Estimates for ideal, clean interfaces

compound & functional & remark & ideal work of separation [J m-2] \\
\hline
P-31m Ta2N(10-10) on Pnma YAlO3(100) & ML-estimated r²SCAN+rVV10 & this method failed a lab check: work of separation & 2.2 \\
Mo$_{3}$Si(111) grown on A15 W(100) & ML-estimated r²SCAN+rVV10 & - & 5.6 \\
WSe$_{2}$(0001) grown on 4H SiC(10$\bar{1}$0) & ML-estimated r²SCAN+rVV10 & - & 0.5 \\
TiSi$_{2}$(010) [Cmcm] grown on AuSn(10$\bar{1}$0) & ML-estimated r²SCAN+rVV10 & - & 2.2 \\
R-3m PdCoO2(01-12) on F-43m TiPtSn(110) & ML-estimated r²SCAN+rVV10 & this method failed a lab check: work of separation & 3.2 \\
Fm-3m ThGe(100) on Fdd2 Sr3As4(110) & ML-estimated r²SCAN+rVV10 & this method failed a lab check: work of separation & 1.1 \\
Pd(111)/N-terminated Ti$_{3}$AlN(001) (antiperovskite structure) interface & ML-estimated r²SCAN+rVV10 & this method has passed no lab check, and failed one on pairs that react & 4.1 \\
Co$_{2}$AlSi$_{2}$(0001) grown on ThRh$_{3}$(111) & ML-estimated r²SCAN+rVV10 & - & 3.7 \\
I41md NbP(001) on Fd-3m YPt2(100) & ML-estimated r²SCAN+rVV10 & - & 3.5 \\
Sn(110) grown on SrAl$_{4}$O$_{7}$(110) & ML-estimated r²SCAN+rVV10 & this method failed a lab check: work of separation & 1 \\
Pm-3m YbIn(110) on R-3c LaAlO3(10-14) & ML-estimated r²SCAN+rVV10 & this method failed a lab check: work of separation & 1.7 \\
LaH$_{2}$(111) grown on BeF$_{2}$(10$\bar{1}$0) & ML-estimated r²SCAN+rVV10 & this method failed a lab check: work of separation & 0.9 \\
Dy(10$\bar{1}$0) grown on NbRu(110) & ML-estimated r²SCAN+rVV10 & - & 3.3 \\
I-42d CdSiAs2(110) on Fm-3m CdF2(111) & ML-estimated r²SCAN+rVV10 & - & 0.6 \\
Y$_{2}$Ge$_{2}$O$_{7}$(001) grown on MgSb$_{2}$O$_{6}$(001) & ML-estimated r²SCAN+rVV10 & - & 2 \\
VIr$_{3}$(100) grown on Cu$_{2}$CdSnS$_{4}$(001) & ML-estimated r²SCAN+rVV10 & this method failed a lab check: work of separation & 3 \\
Cd(10$\bar{1}$1) grown on HoTe(100) & ML-estimated r²SCAN+rVV10 & - & 1.1 \\
InBi(001) grown on Ta$_{3}$Al$_{2}$C(100) & ML-estimated r²SCAN+rVV10 & - & 2.2 \\
Ca(111)/TiAl-terminated Ti$_{3}$AlC(001) (antiperovskite structure) interface & ML-estimated r²SCAN+rVV10 & this method has passed no lab check, and failed one on pairs that react & 1.5 \\
Ni$_{3}$Sn$_{4}$(100) grown on PdCu$_{3}$(100) & ML-estimated r²SCAN+rVV10 & - & 2.9 \\
R-3m MoB2(10-14) on P-3m1 Pr2O2S(01-11) & ML-estimated r²SCAN+rVV10 & this method failed a lab check: work of separation & 1.3 \\
AgAlS$_{2}$(101) grown on CaF$_{2}$(110) & ML-estimated r²SCAN+rVV10 & - & 0.7 \\
ZrTe(10$\bar{1}$0) grown on PtGe$_{2}$(110) & ML-estimated r²SCAN+rVV10 & - & 0.7 \\
Pd(110) grown on Mo(100) & ML-estimated r²SCAN+rVV10 & - & 5.2 \\
Sr(0001) grown on Dy(10$\bar{1}$0) & ML-estimated r²SCAN+rVV10 & - & 1.2 \\
HfSi(110) grown on SrRuO$_{3}$(010) & ML-estimated r²SCAN+rVV10 & - & 3.5 \\
tetragonal YSi$_{2}$(001) grown on LaMg(100) & ML-estimated r²SCAN+rVV10 & - & 2.6 \\
HfTe$_{2}$(0001) grown on Ti$_{4}$O$_{5}$(101) & ML-estimated r²SCAN+rVV10 & - & 1.5 \\
P-6m2 TaN(10-11) on R-3m GeSb2Te4(0001) & ML-estimated r²SCAN+rVV10 & this method failed a lab check: work of separation & 2.1 \\
I-42d MgGeAs2(100) on P4mm BaTiO3(110) & ML-estimated r²SCAN+rVV10 & - & 1.1 \\
V(111) grown on SmRh(111) & ML-estimated r²SCAN+rVV10 & - & 4.2 \\
Y$_{5}$Si$_{3}$(0001) grown on Sr(10$\bar{1}$0) & ML-estimated r²SCAN+rVV10 & - & 1.4 \\